Sr5SnS6 in C2/m, at 300 K by ML-r²SCAN+rVV10 -> isotopically pure lattice thermal conductivity 2.95 W/(m·K)